ML estimates for known or invented materials.

- CsBa₄PuSn₂AuS₁₁ in P-1, #2: ML-r²SCAN+rVV10 CBM effective mass 19.9 mₑ
- Cs₂TeS₂ in Cmc2₁, #36: ML-r²SCAN+rVV10 CBM effective mass 0.64 mₑ
- Ge20H22CoN8O6 in P-1: ML-r²SCAN+rVV10 CBM effective mass 3.5 mₑ
- La2SnF8 in Pm: ML-r²SCAN+U CBM effective mass 4.9 mₑ
- C16H16ClNO3 in P21: ML-r²SCAN+rVV10 CBM effective mass 8.3 mₑ
- Cs₂Lu₂Nb₂WO₁₀ in P2₁, #4: ML-r²SCAN+rVV10 CBM effective mass 4.1 mₑ
- Ba₄SrO₅ in R-3m, #166: ML-r²SCAN CBM effective mass 0.60 mₑ
- Li3ZnF5 in P-1: ML-r²SCAN+rVV10 CBM effective mass 0.71 mₑ
- Se₇H₁₁IrO₈Sr in P-1, #2: ML-r²SCAN+rVV10 CBM effective mass 2.02 mₑ
- C₉H₁₁N₃O₂S in P-1, #2: ML-r²SCAN+rVV10 CBM effective mass 6.1 mₑ
- LaLu(AsO₄)₂ in I-4, #82: ML-r²SCAN CBM effective mass 0.52 mₑ
- Cs₃Lu₃TiO₈ in R-3m, #166: ML-r²SCAN CBM effective mass 1.18 mₑ